Surrogate-model predictions

ZnSiAs2 (110) (I-42d) on a LaGaO3 (100) (Pnma) substrate by ML-estimated r2SCAN+rVV10 → separation work 1.5 J m-2
Cmcm Nb2B3(010) on P-6m2 MoC(10-10) by ML-estimated r2SCAN+rVV10 → separation work 5.1 J m-2